ScRhAs in #62, neutral rhodium monovacancy (V_{Rh}), Rh-rich chemical potentials by ML-r²SCAN → ΔE_f 1.41 eV
bilayer CoTe2 by ML-r²SCAN+rVV10 (remark: this method failed a lab check) → separation work 0.786 J/m2